Machine-learning estimates, not calculations

cubic Li2Te(111) grown on rhombohedral RbTbS2(10-14) | ML-predicted r²SCAN+rVV10 | interface separation energy: 0.53 J/m²